# Predictions of a model fitted to DFT (not simulated directly)

Al1 F6 Li1 V1 (space group P42nm, #102) was studied in ML-PBEsol+U (remark: without LO-TO splitting), where its maximum zone-center phonon frequency (no LO-TO splitting) equals 652 cm^-1.

Ba21B6N20 (space group P21/c) was studied in ML-DFT (r2SCAN), where its shear modulus μ equals 18.3 GPa.

Within an ML model of a learned potential, amorphous La42S33Ta25 oxynitride with 7% N is found to have a mass density of 5.60 g/cc.

The (11-20) face of Fe2 Mn1 Sc1 V2 (space group P3m1, #156) was studied in ML-DFT (r2SCAN), where its work function equals 4.25 eV.

Within ML-DFT (r2SCAN), B1 C2 Cr6 Mo3 Ta9 (space group C2/m, #12) is found to have an E_form of -0.22 eV per atom.

InPO4 (space group Pnma) (at 300 K) was studied in ML-DFT (r2SCAN), where its lattice thermal conductivity κl in the absence of isotopic disorder equals 4.3 W m⁻¹ K⁻¹.

Y52Hf23C13H12 glass (density 2.429 g/cm³) was studied in ML-r2SCAN+rVV10 (remark: a learned potential made the glass), where its modulus of elasticity equals 69 GPa.

Within ML-DFT (r2SCAN), Au solute in Ni at 700 K is found to have a ΔG_seg at grain boundaries of -0.60 eV.

Within ML-DFT (r2SCAN), Al1 Cr1 Ni2 (space group P4/mmm, #123) is found to have an E_form of -0.32 eV per atom.

BaAg2GeSe4 (space group I222) was studied in ML-r2SCAN+rVV10, where its estimated band gap equals 0.34 eV.

Within ML-DFT (r2SCAN), B1 Li5 Te4 (space group Pmmn, #59) is found to have a me* of 0.73 mₑ.

Within ML-DFT (r2SCAN), the Gd_Lu + Lu_Gd antisite pair in Gd1 Lu1 O3 (space group P63cm, #185) (charge: 0) is found to have a total energy change on exchanging the positions of two nearby atoms of 0.32 eV.

Cr4 Mn1 Na6 Ni2 Rh2 S18 (space group P1, #1) was studied in ML-r2SCANh, where its E_form equals -0.98 eV per atom.

Within ML-DFT (r2SCAN), Gd5Si3 on InAlAs2(110) is found to have an interfacial energy γ of -0.85 J m-2.

Within ML-DFT (r2SCAN), the (103) surface of DyFe2P2 (space group I4/mmm) is found to have a work function of 3.91 eV.

Within ML-r2SCANh, Sr2GaTaO6 (space group I4/m) is found to have a static εr of 25.4.

the interface between crystalline NbTaC2 and amorphous HfSiO4 was studied in ML-DFT (r2SCAN) (remark: a learned potential made the glass), where its unrelaxed work of separation equals 1.18 J m-2.

Within ML-DFT (r2SCAN), CaNi2S (space group Pmma) is found to have an estimated band gap of 0.00 eV.

Within ML-DFT (r2SCAN), amorphous Al80B17Ti3 oxide (remark: a learned potential made the glass) is found to have a static relative permittivity of 7.9.

Within ML-DFT (r2SCAN), Fe1 Se1 (space group F-43m, #216) (remark: without LO-TO splitting) is found to have a maximum zone-center phonon frequency (no LO-TO splitting) of 217 cm^-1.

Within ML-r2SCAN with HSE06 band edges, Pd3P on Si(110), with segregated Ti (remark: this method failed a lab check) is found to have a φBn of 0.53 eV.

La0.44Al0.24Zr0.19In0.13OxNy glass (N/(N+O) = 0.46) was studied in ML-r2SCAN+rVV10 (remark: a learned potential made the glass), where its ΔE_form equals -2.42 eV per atom.

NaCuAl2S4 (space group Pc) was studied in ML-r2SCAN+rVV10, where its shear modulus μ equals 22.9 GPa.

Within ML-r2SCAN on a learned potential's paths, Co vacancy hopping in Co1 Gd1 Si2 (space group Cmcm, #63) (path: the easiest) is found to have a migration energy barrier of 1.95 eV.

Within ML-r2SCAN+U, O9 Si1 Sr1 Ti1 V2 (space group P21, #4) is found to have an E_form of -2.97 eV per atom.

the SrSnO3/Sr0.5Ba0.5HfO3 interface (substrate: PbSn0.5Ti0.5O3(001)) was studied in an ML model of a dielectric-dependent hybrid+SOC (remark: this method failed a lab check), where its VBM of SrSnO3 relative to Ba0.5Sr0.5HfO3 equals -0.27 eV.

Within ML-hybrid DFT (HSE06), Ge4 O9 Zn1 (space group Aem2, #39) is found to have an estimated band gap of 4.58 eV.

NaMnSb (space group P4/nmm) (at 300 K) was studied in ML-DFT (r2SCAN), where its lattice thermal conductivity κl in the absence of isotopic disorder equals 3.21 W m⁻¹ K⁻¹.

Cu on Zn's site in Cu2ZnSiS4 (space group I-42m) was studied in ML-DD-RSH-CAM (remark: further charges may be stable), where its transition level ε(0/-) measured from the VBM equals 1.01 eV.

Ge39Ga29Se29Si3 glass was studied in ML-r2SCAN+rVV10 (remark: a learned potential made the glass), where its mass density equals 5.01 g/cc.

A neutral missing O atom (V_{O}) in Co1 Cs1 Cu14 O16 (space group P4/mmm, #123) (O-rich) was studied in ML-r2SCAN+U, where its defect formation energy equals 1.76 eV.

The Nb_Si + Si_Nb antisite pair in Nb1 Si2 (space group I4/mmm, #139) (charge: 0) was studied in ML-DFT (r2SCAN), where its total energy change on exchanging the positions of two nearby atoms equals 4.70 eV.